Crystal & Symmetry & System & Functional & E_sol relative to the pure solute element [eV] \\
\hline
La & Fm-3m & dilute Sr solute & ML-r2SCAN & 0.47 \\